ML-HSE06 with spin–orbit coupling gives the junction between InAlAs (In content 12.5%) and germanium on a (001) Si0.5Ge0.5 substrate (remark: this method failed a lab check) an electron barrier from In0.125Al0.875As into Ge of 0.1 eV. ML-HSE06 with spin–orbit coupling predicts that In0.8125Al0.125Ga0.0625As/Zn0.8125Cd0.0625Mg0.125Se on ZnSe(001) (remark: this method failed a lab check) has an electron barrier from In0.8125Al0.125Ga0.0625As into Zn0.8125Cd0.0625Mg0.125Se of 0.5 eV. ML-HSE06 with spin–orbit coupling predicts that the junction between ZnMgSe (Zn content 93.75%) and ZnSeTe (Te content 6.25%) on a (001) InP substrate (remark: this method failed a lab check) has an electron barrier from Zn0.9375Mg0.0625Se into ZnSe0.9375Te0.0625 of 0.0 eV. ML-HSE06 with spin–orbit coupling gives the junction between AlAsP (P content 37.5%) and InAlP (In content 37.5%) on a (001) GaAs0.0625P0.9375 substrate (remark: this method failed a lab check) an electron barrier from AlAs0.625P0.375 into In0.375Al0.625P of 0.1 eV. ML-HSE06 with spin–orbit coupling predicts that the junction between MgSTe (Te content 43.75%) and In0.3125Ga0.6875As0.9375P0.0625 on a (110) InP substrate (remark: this method failed a lab check) has an electron barrier from MgS0.5625Te0.4375 into In0.3125Ga0.6875As0.9375P0.0625 of -1.2 eV. ML-HSE06 with spin–orbit coupling gives the junction between SiGe (Ge content 71.875%) and SiGe (Ge content 84.375%) on a (110) Si0.8125Ge0.1875 substrate (remark: this method failed a lab check) an electron barrier from Si0.28125Ge0.71875 into Si0.15625Ge0.84375 of 0.0 eV. ML-HSE06 with spin–orbit coupling predicts that ZnS0.375Se0.3125Te0.3125/MgSe0.9375Te0.0625 on Zn0.625Cd0.375Se(001) (remark: this method failed a lab check) has an electron barrier from ZnS0.375Se0.3125Te0.3125 into MgSe0.9375Te0.0625 of 0.3 eV. ML-HSE06 with spin–orbit coupling predicts that the junction between AlAsP (P content 31.25%) and InGaP (In content 12.5%) on a (110) Ge substrate (remark: this method failed a lab check) has an electron barrier from AlAs0.6875P0.3125 into In0.125Ga0.875P of 0.2 eV. ML-HSE06 with spin–orbit coupling gives the junction between In0.1875Al0.3125Ga0.5As and aluminum arsenide on a (110) Ge substrate (remark: this method failed a lab check) an electron barrier from In0.1875Al0.3125Ga0.5As into AlAs of -0.1 eV. ML-HSE06 with spin–orbit coupling gives the junction between In0.75Al0.25As0.625P0.375 and In0.0625Al0.125Ga0.8125P0.875Sb0.125 on a (001) AlAs0.75Sb0.25 substrate (remark: this method failed a lab check) an electron barrier from In0.75Al0.25As0.625P0.375 into In0.0625Al0.125Ga0.8125P0.875Sb0.125 of 0.2 eV. ML-HSE06 with spin–orbit coupling predicts that In0.375Ga0.625As/In0.625Al0.375P on GaAs(110) (remark: this method failed a lab check) has an electron barrier from In0.375Ga0.625As into In0.625Al0.375P of 0.5 eV. ML-HSE06 with spin–orbit coupling gives the junction between InGaAs (In content 37.5%) and In0.0625Al0.625Ga0.3125As0.8125Sb0.1875 on a (001) GaAs substrate (remark: this method failed a lab check) an electron barrier from In0.375Ga0.625As into In0.0625Al0.625Ga0.3125As0.8125Sb0.1875 of 0.6 eV. ML-HSE06 with spin–orbit coupling gives the junction between SiSn (Sn content 6.25%) and bromine on a (001) Ge substrate (remark: this method failed a lab check) an electron barrier from Si0.9375Sn0.0625 into Br of 0.5 eV. ML-HSE06 with spin–orbit coupling predicts that the junction between germanium and zinc telluride on a (001) Ge substrate (remark: this method failed a lab check) has an electron barrier from Ge into ZnTe of 0.6 eV. ML-HSE06 with spin–orbit coupling gives the junction between Al0.4375Ga0.5625As0.625P0.375 and AlGaAs (Al content 87.5%) on a (110) InP substrate (remark: this method failed a lab check) an electron barrier from Al0.4375Ga0.5625As0.625P0.375 into Al0.875Ga0.125As of 0.2 eV. ML-HSE06 with spin–orbit coupling gives In0.25Ga0.75As/Si on GaAs(110) (remark: this method failed a lab check) an electron barrier from In0.25Ga0.75As into Si of -0.2 eV. ML-HSE06 with spin–orbit coupling predicts that the junction between InGaSb (In content 12.5%) and In0.3125Al0.25Ga0.4375As on a (001) In0.25Al0.75As substrate (remark: this method failed a lab check) has an electron barrier from In0.125Ga0.875Sb into In0.3125Al0.25Ga0.4375As of -0.3 eV. ML-HSE06 with spin–orbit coupling gives the junction between gallium arsenide and SiGe (Ge content 87.5%) on a (001) GaAs substrate (remark: this method failed a lab check) an electron barrier from GaAs into Si0.125Ge0.875 of 0.0 eV. ML-HSE06 with spin–orbit coupling predicts that Zn0.625Cd0.375Se/Hg0.3125Zn0.6875Se0.1875Te0.8125 on Zn0.625Cd0.375Se(001) (remark: this method failed a lab check) has an electron barrier from Zn0.625Cd0.375Se into Hg0.3125Zn0.6875Se0.1875Te0.8125 of 0.2 eV. ML-HSE06 with spin–orbit coupling predicts that the junction between magnesium telluride and In0.75Al0.25As0.125Sb0.875 on a (001) In0.8125Ga0.1875Sb substrate (remark: this method failed a lab check) has an electron barrier from MgTe into In0.75Al0.25As0.125Sb0.875 of -1.2 eV. ML-HSE06 with spin–orbit coupling predicts that AlAs0.3125Sb0.6875/Zn0.5Cd0.5Te on MgTe(001) (remark: this method failed a lab check) has an electron barrier from AlAs0.3125Sb0.6875 into Zn0.5Cd0.5Te of 0.1 eV. ML-HSE06 with spin–orbit coupling gives the junction between germanium and In0.3125Al0.6875As0.0625P0.9375 on a (001) GaAs substrate (remark: this method failed a lab check) an electron barrier from Ge into In0.3125Al0.6875As0.0625P0.9375 of -0.1 eV. ML-HSE06 with spin–orbit coupling gives the junction between aluminum arsenide and AlGaAs (Al content 6.25%) on a (001) GaP0.75Sb0.25 substrate (remark: this method failed a lab check) an electron barrier from AlAs into Al0.0625Ga0.9375As of 0.1 eV. ML-HSE06 with spin–orbit coupling gives the junction between InGaAs (In content 93.75%) and InAlSb (In content 18.75%) on a (001) InP substrate (remark: this method failed a lab check) an electron barrier from In0.9375Ga0.0625As into In0.1875Al0.8125Sb of 1.0 eV.